# Machine-learning estimates for materials that may not exist

With ML-r²SCAN+rVV10, we obtain for GeSe(100)/ScPdSb(110) an interface dipole barrier of -0.04 eV.